| formula | symmetry | case | theory | remark | result |
|---|---|---|---|---|---|
| A15 tungsten | - | dilute solid solution of hafnium | ML-DFT (r2SCAN) | - | solution energy relative to the elemental solute 0.24 eV |
| K7Na7Zn2SnF34 | I4/mcm | - | ML-DFT (r2SCAN) | without LO-TO splitting | top zone-centre optical mode 585 cm^-1 |
| LiTiAl | P6_3/mmc | - | ML-DFT (r2SCAN) | - | plasma frequency 1.81 eV |
| BiAl0.75Sc0.25O3/KTaO3 heterojunction, pseudomorphic on SrTiO3(001) | - | - | an ML model of a dielectric-dependent hybrid+SOC | this method failed a lab check | conduction band discontinuity ΔEc (positive if higher in KTaO3) 0.00 eV |
| Fd-3m MgRh2O4(110) on Pm-3m K3AuO(110) | - | - | ML-r2SCAN+rVV10 with HSE06 band edges | - | valence band discontinuity ΔEv (positive if higher in MgRh2O4) -0.62 eV |
| crystalline NiRh deposited on Al2O3 | - | - | ML-DFT (r2SCAN) | a learned potential made the glass; this method failed a lab check | gate electrode EWF 4.98 eV |
| Ca3Sn2GeTe6 | P-3m1 | (10-12) surface | ML-r2SCAN+rVV10 | - | ionization potential (IP) 4.33 eV |
| cesium pertechnetate | I4_1/amd | (114) face | ML-DFT (r2SCAN) | - | ionization potential (IP) 7.61 eV |
| LiIn4Sn6Bi3As4Se | I-4m2 | - | ML-r2SCAN+rVV10 | - | formation energy from the elements -0.18 eV per atom |
| Ag(001) on PbF2(111) (fluorite structure) | - | - | ML-r2SCAN+rVV10 with HSE06 band edges | - | n-type barrier height 2.08 eV |
| I4/mmm TiAl3(001) on Pnma MoO3(100) | - | - | ML-r2SCAN+rVV10 with HSE06 band edges | this method failed a lab check | n-type barrier height 0.18 eV |
| Al0.5625Ga0.4375Sb/InAs0.8125Sb0.1875 heterojunction, pseudomorphic on AlSb(110) | - | - | ML-HSE06+SOC | this method failed a lab check | valence band discontinuity ΔEv (positive if higher in Al0.5625Ga0.4375Sb) 0.17 eV |
| amorphous C91W9 oxide | - | - | ML-r2SCAN+rVV10 | a learned potential made the glass | E-modulus 36.5 GPa |
| K0.5Ag0.5TaO3/NaSbO3 on SrTiO3(001) | - | - | an ML model of a dielectric-dependent hybrid+SOC | this method failed a lab check | conduction band discontinuity ΔEc (positive if higher in NaSbO3) -1.17 eV |
| SrFe(CO3)2 | P-1 | - | ML-DFT (r2SCAN) | - | shear modulus μ 29.6 GPa |
| LaMg2PtAu | I4mm | - | ML-DFT (r2SCAN) | - | formation energy from the elements -0.84 eV per atom |
| PbSbO2F | P3m1 | - | ML-hybrid DFT (HSE06) | - | estimated electronic band gap 3.32 eV |
| TbNiGa2 | Cmcm | - | ML-DFT (r2SCAN) | - | bulk modulus K 104 GPa |
| P63/mmc Tl(0001) on Pnma SnSe(100) | - | - | ML-r2SCAN+rVV10 | this method failed a lab check | work of separation W_sep 0.53 J/m² |
| a-Si0.94Zn0.06O1.51N0.29 | - | - | ML-r2SCAN+rVV10 | a learned potential made the glass | mass density (ρ) 2.48 g/cm³ |
| LiRhSnO4 | P4322 | carriers: electrons | ML-HSE06 with spin-orbit coupling where it matters, over all directions | - | CBM effective mass 0.83 m_0 |
| FeIrO3 | P6_3/mmc | - | ML-DFT (r2SCAN) | - | formation energy from the elements -1.10 eV per atom |
| Ni3AgAs3 | Pmmn | - | ML-r2SCAN+rVV10 | - | bulk modulus K 130 GPa |
| YUTiAg2Pb2S9 | R3 | - | ML-r2SCAN+rVV10 | - | estimated electronic band gap 0.93 eV |